Estimated by a model fitted to DFT

Q: What does ML-HSE06 give for an interstitial Li atom and a vacant W site side by side in 2H-WSe2 (remark: shallow levels aren't counted)?
A: The -1/-2 charge-state transition energy above the VBM is 0.88 eV.

Task: estimate the ML-predicted HSE06 result for the first-neighbour pair formed by N occupying one O site and a single S atom replacing O in rutile SnO2 in P42/mnm (remark: shallow levels aren't counted).
Answer: transition level for +5/+4 relative to the VBM 0.12 eV

Q: What does ML-estimated HSE06 give for substitutional bromine on the tellurium sublattice beside a barium atom occupying a cadmium site in zinc-blende CdTe in F-43m?
A: The binding energy, neutral complex from neutral partners is 0.35 eV.

Q: What does ML-predicted HSE06 give for the Be_Ga-Mg_Zn pair in InGaZnO4 in P2/m (an ordered alloy)?
A: The binding energy for Be_Ga(-1) + Mg_Zn(0) → Be_Ga–Mg_Zn(-1) is 0.04 eV.

Q: What does ML-predicted HSE06 give for N interstitial in charge state +3 in SiC in F-43m (3C)?
A: The migration enthalpy is 2.9 eV.

Task: estimate the estimated HSE06 result for Be on the Hf sublattice and Ca on the Hf sublattice on neighbouring sites in monoclinic HfO2.
Answer: reaction energy gain for Be_Hf(-1) + Ca_Hf(0) → Be_Hf–Ca_Hf(-1) 1.77 eV

Task: estimate the ML-predicted HSE06 result for the Si_Al-Sn_Al complex in rhombohedral LaAlO3.
Answer: neutral complex dissociation energy 0.16 eV

Task: estimate the estimated r2SCAN result for diffusing Cl interstitials [+3] in hafnon, HfSiO4.
Answer: energy barrier for diffusion (excluding formation) 0.86 eV

Q: What does ML-HSE06 give for the 1NN complex of substitutional Cl on the O site with the Ni_i defect in monoclinic ZrO2 in P21/c?
A: The binding energy of the +2 complex is 0.05 eV.

Task: estimate the estimated HSE06 result for the Al_Ga-Ga_As pair in zinc-blende GaAs in F-43m.
Answer: equilibrium binding energy at the valence band's top 0.18 eV

Q: What does ML-predicted HSE06 give for Pt in interstitial configuration in charge state +2 in Si3N4 in P63/m (β-phase)?
A: The long-range migration barrier is 0.72 eV.

Task: estimate the ML-estimated HSE06 result for one F atom in an interstitial position directly beside a single Sr atom replacing W in 2H-WS2 in P63/mmc (remark: shallow levels aren't counted).
Answer: ε(-2/-3) − E_V 1.29 eV

Task: estimate the ML-predicted HSE06 result for a Cl_i interstitial paired with a Co_i interstitial in zinc-blende ZnS (remark: shallow levels aren't counted).
Answer: E(+2/+1) − E_VBM 0.36 eV

Task: estimate the ML-predicted HSE06 result for a single In atom replacing Ti and one Zn atom in place of a host Ti atom on neighbouring sites in anatase TiO2.
Answer: pair binding energy (In_Ti(0) + Zn_Ti(0) → In_Ti–Zn_Ti(0)) 0.52 eV

Task: estimate the surrogate HSE06 result for the B_Ge-N_i complex in alpha-quartz GeO2 (remark: shallow levels aren't counted).
Answer: -1/-2 level relative to the VBM 4.75 eV

Task: estimate the estimated HSE06 result for the B_Si-P_O complex in Si2N2O in Cmc21.
Answer: neutral complex dissociation energy 2.23 eV